# Machine-learning estimates for known or invented materials

ML-DFT-r2SCAN run on MgNb3Mn2Si2N8 (P-4, #81) finished: E_form = -1.04 eV atom⁻¹
ML-DFT-r2SCAN run on BaSr4Ca8 (C2/m, #12) finished: Drude plasma energy ħΩ_p = 2.18 eV